compound, functional, remark, electron barrier [eV]
Ni2Si(001) [Pnma] on an InPO4(112) [Cmcm] substrate, ML-r2SCAN+rVV10 with HSE06 band edges, this method failed a lab check, 1.18